Estimates from a network trained on simulations for real and hypothetical materials:

Calculations on SrPt3 (Pm-3m, no. 221) with ML-r²SCAN yield a bulk modulus of 139 GPa.
With ML-r2SCAN+U, we obtain for Cu4B7Pd4O18 (F-43c, no. 219) a formation energy of -1.69 eV/atom.
With ML-r²SCAN, we obtain for AlZrTaO6 (P321) a predicted band gap of 4.21 eV.
With ML-r2SCAN+rVV10, we obtain for Th3Sb4 (110) (I-43d) covered by HfO2 (010) (Pbca) (remark: this method failed a lab check) a work of separation of 1.65 J/m².
With ML-r2SCAN+rVV10, we obtain for germanium disulfide (Fdd2, no. 43) an electron effective mass of 1.79 m_e.
With ML-HSE06, we obtain for Bi2(ZrO3)3 (I2_13, no. 199) an electronic permittivity of 4.83.
With ML-r2SCAN with HSE06 band edges, we obtain for Tl on Pb's site in PbOS (P213) (remark: further charges may be stable) a transition level above valence band (0/-1) of 0.51 eV.
Calculations on Ba and Ti on each other's sites in BaTiO3 (Pnma) (charge: 0) with ML-r²SCAN yield an energy to exchange two nearby atoms of 6.19 eV.